Within ML-r²SCAN+rVV10 with HSE06 band edges, Li(110) on La2SiO5(100) (X1 oxyorthosilicate structure) is found to have a Schottky barrier to the conduction band of 1.29 eV. Within ML-r²SCAN+rVV10 with HSE06 band edges, F-43m NbRuSb(110) on Pm-3m SrTiO3(100), fit 2 is found to have a valence-band offset (NbRuSb minus SrTiO₃) of 2.75 eV.